Estimates for ideal, clean interfaces

* CaCN₂(011̄2)/NaMgF₃(010) interface: estimated r2SCAN+rVV10 work of separation 0.9 J/m²
* YCuS₂(100)/Ge₃N₄(101̄0) interface: estimated r2SCAN+rVV10 work of separation 1.6 J/m²
* Sr₂Ru₃O₁₀(100)/rhombohedral CuAlO₂(112̄0) interface: estimated r2SCAN+rVV10 (remark: this method failed a lab check: work of separation) work of separation 1.2 J/m²
* TaSi₂(101̄0)/SiTe₂(0001) interface: estimated r2SCAN+rVV10 work of separation 1.8 J/m²
* Fd-3m Pd13Te3(111) on Cmcm SrSn(010): estimated r2SCAN+rVV10 work of separation 2.1 J/m²
* P63/mcm Hf5Al3N(0001) on P-3m1 La2O3(01-11): estimated r2SCAN+rVV10 (remark: this method failed a lab check: work of separation) work of separation 1.9 J/m²
* Pd₃Sn(110)/NaErS₂(101̄1) interface: estimated r2SCAN+rVV10 (remark: this method failed a lab check: work of separation) work of separation 1.3 J/m²
* SrF₂(111)/Ag₂BaSnS₄(100) interface: estimated r2SCAN+rVV10 work of separation 0.4 J/m²
* Ba₃SnO(110)/CoAl(100) interface: estimated r2SCAN+rVV10 work of separation 2 J/m²
* Im-3m Nb(110) on C2/m NbAs2(001): estimated r2SCAN+rVV10 work of separation 4 J/m²
* Nb₄N₅(001)/Mo₂C(111) interface: estimated r2SCAN+rVV10 work of separation 3.7 J/m²
* Pt₂Si(100)/BiOCl(001) interface: estimated r2SCAN+rVV10 (remark: this method failed a lab check: work of separation) work of separation 0.4 J/m²
* PrMg(111)/monoclinic MoO₂(100) interface: estimated r2SCAN+rVV10 work of separation 3.3 J/m²
* cubic LaAlO₃(110)/CdZnTe₂(100) [zincblende (110)] interface: estimated r2SCAN+rVV10 work of separation 0.4 J/m²
* MgB-terminated MgB₂(101̄4)/Tl(0001) interface: estimated r2SCAN+rVV10 (remark: this method has passed no lab check, and failed one on pairs that react) work of separation 1.3 J/m²
* Pmmn CuTe(001) on P63/mmc Lu(10-11): estimated r2SCAN+rVV10 work of separation 2.3 J/m²